Estimates, from a fitted model

# ML-estimated fundamental gap [eV]
ZrO<sub>1.7</sub>Te<sub>0.3</sub> 2.4
Mn<sub>0.2</sub>Zn<sub>0.8</sub>GeN<sub>2</sub> 2.8
In4TeSe3 1.1
CdSiTa<sub>2</sub>Te<sub>4</sub> 0.59
In<sub>0.43</sub>Ga<sub>0.1</sub>As<sub>0.57</sub>P<sub>0.9</sub> 0.9
Br<sub>3</sub>C<sub>5</sub>MnO<sub>5</sub>Sn 3.5
BeCs<sub>2</sub>Se<sub>8</sub>Si<sub>3</sub> 3.1
YbBr<sub>0.7</sub>Cl<sub>0.3</sub>O 3.4
Rb<sub>0.2</sub>K<sub>0.8</sub>SnBr<sub>3</sub> (I4/mmm, #139) 2.6
La<sub>2</sub>O<sub>5</sub>Os 0.47
Si<sub>0.965</sub>Al<sub>0.0226</sub>Ga<sub>0.0185</sub>O<sub>2</sub>H<sub>0.017</sub> 5.8
Al<sub>2</sub>IrO<sub>14</sub>Sr<sub>8</sub> 1.2
TiNa<sub>1.4</sub>Li<sub>0.6</sub>Ge<sub>3</sub>O<sub>9</sub> 3.8
P<sub>4</sub>Rb<sub>4</sub>Se<sub>12</sub>Sn 2.0
Na<sub>2</sub>PdSe<sub>2</sub> 1.2
Li<sub>2</sub>O<sub>9</sub>SSn<sub>3</sub>Te 3.3